Surrogate-model predictions

CuAu(101) on CaMoO4(001) (scheelite structure) by surrogate r2SCAN+rVV10 (remark: this method failed a lab check: a work of adhesion's change between two substrates) => W_sep 0.52 J/m2